Surrogate-model predictions

Compound & Method & Work per unit area to separate the interface into two free surfaces [J/m²] \\
\hline
Pm3̄m Ni₃Ge(111) on Fm3̄m Ni(111) & estimated r2SCAN+rVV10 & 4.49 \\